# Surrogate-model predictions for real and hypothetical materials

Within ML-r2SCAN+rVV10 with HSE06 band edges, Al on Be's site in Na2BeSiTeSe3 (Cm) (in the growth that favours it most) (remark: further charges may be stable) is found to have a defect formation enthalpy with the Fermi energy at midgap of 0.73 eV.
Within ML-r2SCAN with HSE06 band edges, N on the P site (N_P) in ZnP2 (No. 96) (growth conditions giving the lowest defect formation energy) (remark: further charges may be stable) is found to have a defect formation enthalpy with the Fermi energy at midgap of 1.65 eV.